Crystal & Theory & Remark & Young's modulus of elasticity [GPa] \\
\hline
non-crystalline aluminum hafnium zirconium oxynitride (Al$_{0.47}$Hf$_{0.28}$Zr$_{0.25}$O$_{1.561}$N$_{0.136}$) & ML-r²SCAN+rVV10 & a learned potential made the glass & 151 \\